Surrogate-model predictions

| crystal | functional | remark | work of separation [J/m²] |
|---|---|---|---|
| trigonal Hf₂N₂S (01-11) covered by hexagonal molybdenum phosphide (10-10) | estimated r²SCAN+rVV10 | this method failed a lab check: work of separation | 1.04 |
| cubic sodium iodide (100) covered by cubic ErAuSn (110) | estimated r²SCAN+rVV10 | - | 0.6 |
| rhombohedral Zr₃O (10-11) covered by orthorhombic diniobium carbide (100) | estimated r²SCAN+rVV10 | - | 4.63 |
| indium monoselenide (0001) (P6₃/mmc) covered by hexagonal Mo₂GaC (0001) | estimated r²SCAN+rVV10 | this method failed a lab check: work of separation | 1.78 |
| hexagonal silicon nitride (10-10) covered by orthorhombic gadolinium scandate (001) | estimated r²SCAN+rVV10 | - | 2.84 |
| cubic ScNi₂ (111) covered by monoclinic Pt₃Si (11-1) | estimated r²SCAN+rVV10 | - | 4.52 |
| cubic zinc sulfide (110) covered by tetragonal lead titanate (100) | estimated r²SCAN+rVV10 | - | 0.72 |
| orthorhombic copper monotelluride (001) covered by cubic LaZn (111) | estimated r²SCAN+rVV10 | - | 1.51 |
| I-42d ZnGeAs2(100) on F-43m VFeSb(100) | estimated r²SCAN+rVV10 | - | 2.52 |
| tetragonal pentamolybdenum trisilicide (101) covered by trigonal ditantalum nitride (10-10) | estimated r²SCAN+rVV10 | - | 4.91 |
| Cmc21 Bi2SiO5(110) on R-3m SrCN2(01-12) | estimated r²SCAN+rVV10 | - | 1.15 |
| hexagonal vanadium aluminum carbide (0001) covered by cubic sodium (111) | estimated r²SCAN+rVV10 | - | 1.48 |
| hexagonal boron nitride (0001) covered by monoclinic bismuth vanadate (11-1) | estimated r²SCAN+rVV10 | - | 0.36 |
| hexagonal BaAgP (10-10) covered by cubic Ti₃AlN (100) | estimated r²SCAN+rVV10 | this method failed a lab check: work of separation | 1.21 |
| hexagonal tungsten carbide (10-11) covered by orthorhombic FeAl₆ (001) | estimated r²SCAN+rVV10 | - | 3.7 |
| titanium disilicide (111) (Fddd) covered by cubic tantalum carbide (100) | estimated r²SCAN+rVV10 | - | 1.63 |